Surrogate-model predictions

At the surrogate r²SCAN+rVV10 level, monoclinic Ni3Sn4(001) deposited on B2 HoRh(110) shows a work of separation of 2.5 J/m².
At the surrogate r²SCAN+rVV10 level, cubic PdCu3(100) deposited on fcc Cu(110) shows a work of separation of 3.28 J/m².